Neural-network predictions (not first-principles results).

## BaBrF (barium bromide fluoride) (P4/nmm, tetragonal)
ML-r²SCAN+rVV10 results
largest phonon DOS gap: 42 cm^-1

## Nb2MoZn6 intermetallic (P-3m1, trigonal)
ML-r2SCAN results
minimum plasma frequency: 2.31 eV

## Li2CoSiS4 (Pc, monoclinic)
ML-r²SCAN and HSE06 results
maximum thickness-mode electromechanical coupling coefficient k_t²: 1.14 %

## Zn6In4Ni5Pt2Au3 (I-4m2, tetragonal)
ML-r2SCAN results
electronic density of states at the Fermi level N(E_F): 0.381 per eV per atom

## Pr8YGa (P4/mmm)
ML-r2SCAN results
bandwidth of hyperbolic dispersion: 0.000 eV

## Ca4Ta6ZnSnPt4 (I41md, tetragonal)
ML-r2SCAN results
stiffness coefficient c12: 85 GPa

## Cs2Nb3Te6S9 (P4/mnc, tetragonal)
ML-r²SCAN+rVV10 results
F_vib(50 K): 31.7 meV atom⁻¹

## MgAl2Te3Se (P-1, triclinic), at T = 300 K
ML-r²SCAN+rVV10 results
LTC along the c-axis: 3.9 W/(m·K)